Compound & Symmetry & System & Method & Remark & Result \\
\hline
junction between β-(Al$_{0.625}$Ga$_{0.375}$)$_{2}$O$_{3}$ and β-(Al$_{0.25}$Ga$_{0.75}$)$_{2}$O$_{3}$ on β-AlGaO$_{3}$($\bar{2}$01) & - & - & an ML model of a dielectric-dependent hybrid with spin–orbit coupling & this method failed a lab check & electron barrier from the first layer into the second -0.73 eV \\
Ti-Au-Ru compound TiAu$_{2}$Ru & Immm, #71 & neutral Vac$_\text{Au}$ defect, in the gold-rich limit & ML-DFT-r2SCAN & - & formation energy 0.98 eV \\
Na4Gd2CaAs4 & Immm & - & ML-r2SCAN+rVV10 & - & mean electron effective mass 0.59 m_e \\
Cu3VO4 & P1 & (01-2) surface & ML-r2SCAN+rVV10 & - & surface energy 0.69 J/m2 \\
KY3F10 & Fm-3m & interstitial Al, in the growth that favours it most & ML-r2SCAN with HSE06 band edges & further charges may be stable & formation energy with Fermi level in mid gap -1.68 eV \\
Mo-Sn-Ni compound MoSn$_{3}$Ni$_{3}$ & R3, #146 & - & ML-DFT-r2SCAN & - & predicted band gap 0.00 eV \\
Ta-Ti-Cr-W compound Ta$_{3}$Ti$_{3}$CrW & P4/mmm, #123 & - & ML-DFT-PBEsol & - & shear modulus 50 GPa \\
a-GeO$_{2}$/InGaP$_{2}$ interface & - & - & ML-r2SCAN with hybrid band edges & a learned potential made the glass; this method failed a lab check & electron barrier 0.99 eV \\
Mo (100)–single-layer PtTe$_{2}$ interface & - & - & ML-r2SCAN+rVV10 & - & unrelaxed work of separation 2.93 J/m² \\
zinc magnesium selenide ZnMgSe$_{2}$ & P$\bar{4}$m2, #115 & (110)-oriented surface & ML-r2SCAN+rVV10 & - & ionization energy 6.28 eV \\
melt-quenched amorphous (SiO$_{2}$)$_{0.667}$(Y$_{2}$O$_{3}$)$_{0.149}$(CaO)$_{0.184}$ & - & - & ML-r2SCAN+rVV10 & a learned potential made the glass & formation energy -3.29 eV/atom \\
In impurity in Ni at T = 450 K & - & - & ML-DFT-r2SCAN & - & free energy of segregation to grain boundaries -0.74 eV \\
Cu$_{2}$ZnSiSe$_{2}$S$_{2}$ & C2, #5 & Ni$_\text{Zn}$ defect, at the allowed chemical potentials that minimize its formation energy & ML-r2SCAN with HSE06 band edges & further charges may be stable & formation energy with Fermi level in mid gap 0.43 eV \\
calcium chromium germanide CaCr$_{2}$Ge$_{2}$ & P$\bar{3}$m1, #164 & - & ML-DFT-PBEsol & - & phonon-limited resistivity at 300 K 78 μΩ cm \\
amorphous Al52Y34Si7Sr7 oxide & - & - & ML-DFT-r2SCAN & a learned potential made the glass & formation energy -3.37 eV/atom \\
YNb$_{2}$O$_{5}$N & Pna2$_{1}$, #33 & (001)-oriented surface & ML-DFT-r2SCAN & - & surface energy 1.30 J/m2 \\